In2Pd3Al5 [Cmc21] was studied in ML-DFT (r2SCAN), where its plasma frequency equals 4.32 eV. Ca2Y2Rh3 [R-3m, No. 166] was studied in ML-DFT (r2SCAN), where its plasma frequency equals 3.54 eV. Sr3Ag5 [P-62m, No. 189] was studied in ML-DFT (r2SCAN), where its plasma frequency equals 3.92 eV. Hf2Mn5V2Sb3 [P4/mmm] was studied in ML-DFT (r2SCAN), where its plasma frequency equals 2.59 eV. Pr3Cr15SnSe15 [I4/m] was studied in ML-r2SCAN+rVV10, where its plasma frequency equals 1.16 eV. Within ML-DFT (r2SCAN), Ba2Ca10Pd2SN [P4/mbm, No. 127] is found to have a plasma frequency of 2.04 eV. Ni6AgZn [P4/mmm] was studied in ML-DFT (r2SCAN), where its plasma frequency equals 5.56 eV. Ti7Zn3 [C2/m, No. 12] was studied in ML-DFT (r2SCAN), where its plasma frequency equals 1.84 eV.